# Neural-network predictions for known or invented materials (not first-principles results)

formula & space group & system & functional & remark & result \\
\hline
a-Bi2O3-ZrO2 (molar ratio 58.7:41.3) & - & - & ML-r²SCAN+rVV10 & a learned potential made the glass & ΔE_f -1.99 eV per atom \\
TaAc3Sr3Si2O14 & P321 & (10-10) surface, from the bulk band edges & ML-r²SCAN & - & ionization energy 5.73 eV \\
R-3c TeO3(11-20) on I-42d CuInTe2(110) & - & - & ML-r²SCAN+rVV10 with HSE06 band edges & - & valence band lineup (TeO3 measured from CuInTe2) -3.04 eV \\
ZnO(000-1) covered by HfOs & - & - & ML-r²SCAN with HSE06 band edges & this method failed a lab check & Schottky barrier to the conduction band 0.25 eV \\